Surrogate-model predictions

Calculations on Im-3m W(110) on Pnma Sr2Sn(001) with surrogate r2SCAN+rVV10 (remark: this method failed a lab check: work of separation) yield an interfacial work of separation of 1.95 J m-2. Calculations on the interface between Sr(001) and N-ended tungsten carbide-structured TaN(10−12) with surrogate r2SCAN+rVV10 (remark: this method has passed no lab check, and failed one on pairs that react) yield an interfacial work of separation of 1.96 J m-2. With surrogate r2SCAN+rVV10, we obtain for α-Ga(100) on top of ε-GaSe(0001) (remark: this method failed a lab check: work of separation) an interfacial work of separation of 0.36 J m-2. With surrogate r2SCAN+rVV10, we obtain for cubic Mo3Ge(100) on top of cubic ScSe(100) an interfacial work of separation of 1.98 J m-2. With surrogate r2SCAN+rVV10, we obtain for P63/mmc AlTi4N3(0001) on I4/mmm Dy2O2Te(103) (remark: this method failed a lab check: work of separation) an interfacial work of separation of 2.36 J m-2. Calculations on orthorhombic Ti6Ge5(010) on top of cubic CuCl(110) with surrogate r2SCAN+rVV10 (remark: this method failed a lab check: work of separation) yield an interfacial work of separation of 1.75 J m-2. With surrogate r2SCAN+rVV10, we obtain for P6/mmm TiB2(10-12) on F-43m YNiSb(100) (remark: this method failed a lab check: work of separation) an interfacial work of separation of 3.07 J m-2. With surrogate r2SCAN+rVV10, we obtain for hexagonal C(0001) on top of orthorhombic CdP2(110) (remark: this method failed a lab check: work of separation) an interfacial work of separation of 0.28 J m-2.